Estimated by a model fitted to DFT

- cubic Rb2PtCl6(111) on rhombohedral NiCl2(0001): ML-r2SCAN+rVV10 work of separation 0.22 J/m²
- Ni$_{3}$Ge(100) on top of CrSb(0001): ML-r2SCAN+rVV10 work of separation 3.34 J/m²
- LiAlSi(100) on top of SrHfO$_{3}$(010): ML-r2SCAN+rVV10 work of separation 2 J/m²
- RuAl(100) on top of Fe$_{3}$C(010): ML-r2SCAN+rVV10 work of separation 5.4 J/m²
- Cu(110) on top of ZrSi$_{2}$(021): ML-r2SCAN+rVV10 work of separation 2.95 J/m²
- La(111) deposited on Y$_{2}$Si$_{2}$O$_{7}$(110): ML-r2SCAN+rVV10 (remark: this method failed a lab check: a work of adhesion's change between two substrates) work of separation 1.23 J/m²
- Pt(110) on top of AlB2-type YSi$_{2}$(10$\bar{1}$1): ML-r2SCAN+rVV10 work of separation 4.47 J/m²
- Ir(111) deposited on Nb-terminated Nb$_{2}$AlC(0001): ML-r2SCAN+rVV10 (remark: this method has passed no lab check, and failed one on pairs that react) work of separation 6.22 J/m²
- Fm-3m BaO(100) on I4/mmm Ba2SnO4(001): ML-r2SCAN+rVV10 work of separation 0.46 J/m²
- IrGe(001) on top of CaNb$_{2}$O$_{6}$(100): ML-r2SCAN+rVV10 (remark: this method failed a lab check: work of separation) work of separation 1.08 J/m²
- YPd$_{3}$(111) on top of hexagonal Si$_{3}$N$_{4}$(10$\bar{1}$0): ML-r2SCAN+rVV10 (remark: this method failed a lab check: work of separation) work of separation 2.56 J/m²
- Ni(001) deposited on Ti-terminated TiB$_{2}$(0001): ML-r2SCAN+rVV10 (remark: this method has passed no lab check, and failed one on pairs that react) work of separation 5.93 J/m²
- YPd$_{3}$(110) on top of ThNi$_{2}$(10$\bar{1}$0): ML-r2SCAN+rVV10 work of separation 4.08 J/m²
- Si$_{2}$N$_{2}$O(100) on top of CuCl(110): ML-r2SCAN+rVV10 work of separation 1.63 J/m²
- Fm-3m YH2(111) on P6/mmm YCo5(0001): ML-r2SCAN+rVV10 work of separation 2.65 J/m²
- CsF(100) on top of K$_{2}$Te(111): ML-r2SCAN+rVV10 work of separation 0.21 J/m²